Machine-learning estimates, not calculations

- TaN(101̄0) [P6̄2m]/Al₄C₃(0001) [R3̄m] interface: ML-estimated r2SCAN+rVV10 (remark: this method failed a lab check: work of separation) work of separation 2.86 J/m²
- Nd(0001) [P6₃/mmc]/Sr(101̄0) [P6₃/mmc] interface: ML-estimated r2SCAN+rVV10 work of separation 1.12 J/m²